Pnma Ba3GeO(010) on Pnma Cs2S(100) by ML-r2SCAN+rVV10 (remark: this method failed a lab check) → work of separation 0.61 J/m2